Estimates from a network trained on simulations for possibly hypothetical materials:

When aluminum zirconium oxide (Al4Zr3O12) [P4/nbm] is calculated with ML-HSE06, the estimated bandgap is 5.22 eV.